A fitted model's guesses (not calculations).

barium zirconate (R3c), point defect V_O / ML-DD-RSH-CAM (remark: further charges may be stable) / acceptor ionization energy (-1/0): 5.61 eV
ordered CdTe0.25S0.75 (Pmn2_1) / ML-r2SCAN+rVV10 / mh*: 0.93 m₀
vanadyl phosphate (Cmme), (312) surface plane / ML-r²SCAN / specific surface energy: 0.64 J m-2
Ag2NiSnS4 (I-4), temperature: 300 / ML-r2SCAN+rVV10 / Tr(κL)/3 of the isotopically pure material at room temperature (BTE, r2SCAN functional): 0.70 W/(m K)
non-crystalline zirconium hafnium boron oxynitride (Zr0.62Hf0.27B0.11O1.076N0.579) / ML-r2SCAN+rVV10 (remark: a learned potential made the glass) / formation energy: -2.84 eV per atom
a-SiO2/(Ce,Tl)Ox/a-HfO2 (Ce:Tl = 50:50 in the interlayer) / ML-r²SCAN (remark: a learned potential made the glass; this method failed a lab check; the HfO2 is largely crystalline) / threshold voltage shift: -0.683 V
Ni3NbO6 (R-3) / ML-r²SCAN / mh*: 4.9 m₀
Ba2GaNbO6 (Fm-3m), substitutional vanadium impurity at the niobium site / ML-HSE (remark: further charges may be stable) / acceptor ionization energy (-1/0): 2.46 eV
amorphous SiO2/HfO2 with an oxide layer of 75% Na and 25% Gd / ML-r²SCAN (remark: a learned potential made the glass; this method failed a lab check; the HfO2 is largely crystalline) / threshold voltage shift: -1.347 V
Sr2Ga4FePdPt7Au (Amm2) / ML-r²SCAN / K0: 133 GPa
non-crystalline Si0.81Al0.19Ox / ML-HSE (remark: a learned potential made the glass) / estimated band gap Eg including band-tail states: 6.12 eV
tantalum (Im-3m), dilute solid solution of selenium / ML-r²SCAN / E_sol relative to the pure solute element: 0.08 eV
ScSi5Au6 (Cm) / ML-r²SCAN / unscreened plasma frequency: 3.44 eV
Lu2ZrBe6Cd4Te15 (R3) / ML-r2SCAN+rVV10 / K0: 44.2 GPa
non-crystalline Hf0.73Zr0.21La0.06Ox / ML-r2SCAN+rVV10 (remark: a learned potential made the glass) / formation energy: -3.73 eV per atom
CrVSe5 (P21/m) / ML-r2SCAN+rVV10 / estimated band gap Eg: 0.00 eV